# Properties predicted by machine learning for real and hypothetical materials (not calculations)

Task: estimate the ML-r2SCAN+rVV10 result for GaBeMgLiTe4 (I-4).
Answer: heat of formation -0.71 eV/atom